A fitted model's guesses:

Task: estimate the ML model of the study of adsorption in HSE06 (starting from r²SCAN's structures) result for the (001) SbAsTe3 surface (Pnma).
Answer: adsorption energy of CO by HSE06 0.00 eV

Q: What does ML-r2SCAN meta-GGA give for the (001) Hf3Te2N3 surface (I4/mmm)?
A: The adsorption energy of HCOO by r2SCAN is -0.38 eV.

Q: What does an ML model of the study of adsorption in HSE06+D4 (starting from r²SCAN's structures) give for the (0001) Sc6Ti5W2C10 surface (P-3m1)?
A: The adsorption energy of N by HSE06+D4 is -2.23 eV.

Q: What does an ML model of the study of adsorption in HSE06 (starting from r²SCAN+rVV10's structures) give for the (1110) CaZn4Se5 surface (I-4m2)?
A: The adsorption energy of CO by HSE06 is -0.37 eV.

Q: What does an ML model of the study of adsorption in HSE06 (starting from r²SCAN's structures) give for the (010) Ag3AuHg surface (P21/m)?
A: The adsorption energy of H by HSE06 is 0.18 eV.

Task: estimate the ML model of the study of adsorption in HSE06+D4 (starting from r²SCAN's structures) result for the (10-12) Cu3Si surface (P63/mmc).
Answer: adsorption energy of S by HSE06+D4 -1.23 eV

Q: What does ML-r2SCAN meta-GGA give for the (110) Sc3Pd4Sn surface (Im-3m)?
A: The adsorption energy of H by r2SCAN is -0.67 eV.

Task: estimate the ML-RPBE result for the (130) Ir5Fe3 surface (Cmmm).
Answer: adsorption energy of N by RPBE -0.54 eV